Machine-learning estimates, not calculations

crystal  space group  system  functional  result
corundum (aluminium oxide)  -  Ni_i–Be_Al pair  surrogate DFT-HSE06  binding energy Eb (positive means attraction) for Be_Al^{-} + Ni_i^{+} ⇌ (Be_Al–Ni_i)^{0} 1.1 eV
monoclinic HfO2  P21/c  C on O's site next to interstitial Fe  surrogate DFT-HSE06  binding energy Eb (positive means attraction) for neutral pair from neutral constituents 2.85 eV
4H-carborundum  -  F_i–Sb_C pair  ML-estimated DFT-HSE06  binding energy Eb (positive means attraction) for Sb_C^{2+} + F_i^{-} ⇌ (Sb_C–F_i)^{+} 1.5 eV
zinc-blende gallium(III) arsenide  -  Si_As–In_Ga pair  ML-predicted DFT-HSE06  binding energy Eb (positive means attraction) for Fermi level at the valence band maximum -0.04 eV
zinc-blende aluminium arsenide  -  Sr_Al–F_As pair  surrogate DFT-HSE06  binding energy Eb (positive means attraction) for F_As^{+} + Sr_Al^{-} ⇌ (F_As–Sr_Al)^{0} 1.92 eV
monoclinic ordered Hf0.5Zr0.5O2  Pc, no. 7  Y_Zr–Ca_Hf pair, ordered alloy structure  estimated DFT-HSE06  binding energy Eb (positive means attraction) for Ca_Hf^{2-} + Y_Zr^{-} ⇌ (Ca_Hf–Y_Zr)^{3-} -0.28 eV
hexagonal gallium(III) nitride  -  P_N–La_Ga pair  ML-estimated DFT-HSE06  binding energy Eb (positive means attraction) for neutral pair from neutral constituents -0.38 eV
argutite (germanium oxide)  -  Lu_Ge–C_O pair  surrogate DFT-HSE06  binding energy Eb (positive means attraction) for C_O^{0} + Lu_Ge^{-} ⇌ (C_O–Lu_Ge)^{-} -0.22 eV
diamond cubic elemental silicon  -  Na_i–C_i pair  estimated DFT-HSE06  binding energy Eb (positive means attraction) for Fermi level at the valence band maximum 0.31 eV
cuprite (dicopper oxide)  -  Mg_Cu–I_O pair  ML-DFT-HSE06  binding energy Eb (positive means attraction) for neutral pair from neutral constituents 1.42 eV
wurtzite aluminium nitride  P63mc, no. 186  Zr_Al–Br_N pair  ML-DFT-HSE06  binding energy Eb (positive means attraction) for Br_N^{0} + Zr_Al^{+} ⇌ (Br_N–Zr_Al)^{+} 1.07 eV
zinc-blende SiGe  F-43m  Bi on Ge's site next to Zr on Ge's site, an ordered alloy  estimated DFT-HSE06  binding energy Eb (positive means attraction) for neutral pair from neutral constituents 0.04 eV